{"compound": "Al2ZnFe2CoO8", "space_group": "P3m1", "method": "ML-r²SCAN+U and HSE06", "maximum k_t² [%]": 0.17}
{"compound": "Mg2 N4 W1 Zn1", "space_group": "Pmn2_1, #31", "method": "ML-r²SCAN shifted to the HSE06 gap", "refractive index at a wavelength of 589 nm": 2.35}
{"compound": "Al2 S1 Se2", "space_group": "Pnma, #62", "system": "S antisite on the Al site (S_{Al}), under the most favorable growth conditions for the defect", "method": "ML-r²SCAN+rVV10 with HSE06 band edges", "remark": "further charges may be stable", "charge-state 0 formation energy (E_F at the VB maximum) [eV]": 2.14}
{"compound": "Sr4PrTh3P8", "space_group": "R-3m", "method": "ML-r²SCAN + spin-orbit coupling", "linear spin-splitting coefficient of the conduction band [eV Å]": 0.0000}
{"compound": "Al3 Hf2 Ir1", "space_group": "P6_3/mmc, #194", "method": "ML-DFT (r2SCAN)", "cohesive energy including spin-orbit coupling [eV per atom]": 5.67}
{"compound": "P4 Pd4 V3", "space_group": "Pm, #6", "method": "ML-DFT (r2SCAN)", "C33 [GPa]": 248}
{"compound": "YMgAg", "space_group": "P-62m", "method": "ML-DFT (r2SCAN)", "ε_1 at 633 nm": -9.9}
{"compound": "strontium pyroniobate", "space_group": "C2/m, #12", "method": "ML-DFT (r2SCAN)", "r2SCAN band gap without spin-orbit coupling [eV]": 4.78}
{"compound": "C5H9N2O8Sm", "space_group": "Ima2, #46", "method": "ML-r²SCAN+rVV10", "C44 [GPa]": 13.9}
{"compound": "Ba2 Ca1 Pd3 Sn4", "space_group": "P-4m2, #115", "method": "ML-r²SCAN+rVV10", "cohesive energy including spin-orbit coupling [eV per atom]": 4.00}
{"compound": "Cr4 K4 Se1 Te7", "space_group": "P3m1, #156", "method": "ML-r²SCAN+rVV10 shifted to the HSE06 gap", "static refractive index n(0)": 3.09}
{"compound": "HfSnS3", "space_group": "Pnma", "system": "Nb on Hf's site", "method": "ML-DD-RSH-CAM", "remark": "further charges may be stable", "trap depth E_c − E_t (0/-) [eV]": 0.48}
{"compound": "C28H16Br4N4", "space_group": "P-1, #2", "method": "ML-r²SCAN+rVV10 shifted to the HSE06 gap", "limiting efficiency of a 0.5-micrometre-thick solar cell based on the direct absorption spectrum [%]": 0.4}
{"compound": "Au4 Ga1 La2 Sn3", "space_group": "P-4m2, #115", "method": "ML-DFT (r2SCAN)", "quasi-static Q_LSPR (−ε_1/ε_2) at 633 nm": 0.07}
{"compound": "Na2 O4 Rb2 Rh1", "space_group": "P2_1, #4", "method": "ML-DFT (r2SCAN)", "volumetric mass density [g/cm^3]": 4.16}
{"compound": "Li7 P3 S11", "space_group": "P-1, #2", "system": "S-site vacancy (V_{S}), under the most favorable growth conditions for the defect", "method": "ML-r²SCAN with HSE06 band edges", "remark": "further charges may be stable", "charge-state -1 formation energy (E_F at the VB maximum) [eV]": 4.36}